| Formula | Space group | System | Method | Diffusion energy barrier [eV] |
|---|---|---|---|---|
| ordered AlP0.25As0.75 | P-43m | migration of the Al vacancy, ion charge: 3, path: the easiest | ML-r2SCAN+rVV10 on a learned potential's paths | 1.74 |